A machine-learned model estimated all of the following values to approximate the stated functional; they are not calculations or measurements. Some random noise has been added.

Checked the surrogate HSE06 binding energy (positive if they attract) (between neutral defects) for the Niᵢ–Auᵢ complex in anatase (TiO₂) and got 1.8 eV.
In this work, the E_b (isolated defects minus complex) for neutral defects for C on O's site next to interstitial vanadium in wurtzite BeO (P63mc) at the surrogate HSE06 level is 8.2 eV.
Property: binding energy E_b (neutral defects, > 0 is attractive); system: a sulfur–vacancy defect pair (S(i)–V(Si)) in sinoite (Si2N2O); surrogate HSE06 value: 7.50 eV.
For a pair made of a substitutional carbon impurity at the oxygen site and a substitutional calcium impurity at the zirconium site in monoclinic zirconium dioxide, we find the surrogate HSE06 pair binding energy (positive = bound) for neutral pair from neutral constituents to be 2.4 eV.
For the Sb_O–Ni_Sn pair in rutile SnO2, the binding energy (positive if they attract) (between neutral defects) expected from surrogate HSE06 is about 3.5 eV.
According to surrogate HSE06, the binding energy (positive if they attract) (between neutral defects) for a complex of substitutional S on the N site and substitutional C on the N site in c-boron nitride equals about 4.5 eV.
For Bi on Ga's site next to Co on Ga's site in wurtzite GaN (P63mc), the association energy (energy cost of separating the pair) for neutral pair from neutral constituents at the surrogate HSE06 level of theory is about 1.3 eV.
Based on surrogate HSE06, the binding energy for neutral pair from neutral constituents (energy cost of separating the pair) for Mg-site Pt paired with Mg-site Re in rock-salt MgO is estimated at about 1.4 eV.
The binding energy (positive if they attract) (between neutral defects) that surrogate HSE06 assigns to interstitial C next to interstitial F in C (Fd-3m) is 3.2 eV.
For a system consisting of a single Al adatom as a nearest neighbour of an added Zn atom on top of the layer in 1L-MoSe2, the surrogate HSE06 neutral-state binding energy is 1.44 eV.
Estimated binding energy for neutral pair from neutral constituents (> 0 is attractive) for Bi on O's site next to Cu on Ge's site in alpha-quartz GeO2 (P3121) (surrogate HSE06): 4.1 eV.
Turning to Cd on Zn's site next to N on S's site in zinc-blende ZnS (F-43m), the surrogate HSE06 association energy (energy released on pairing) for neutral defects amounts to 1.2 eV.
The short answer is that the surrogate HSE06 binding energy of the complex for neutral pair from neutral constituents (positive means attraction) for Pd_{Hf}-V_{Hf} in o-HfO2 (#29) is 0.8 eV.
